Estimated by a model fitted to DFT

## Mg(0001) on a LaPO$_{4}$(001) substrate
ML-predicted r²SCAN+rVV10 results
remark: this method failed a lab check: a work of adhesion's change between two substrates
work of separation: 0.65 J/m²

## Bi$_{3}$Se$_{4}$(0001) grown on Si(110)
ML-predicted r²SCAN+rVV10 results
remark: this method failed a lab check: work of separation
work of separation: 1.65 J/m²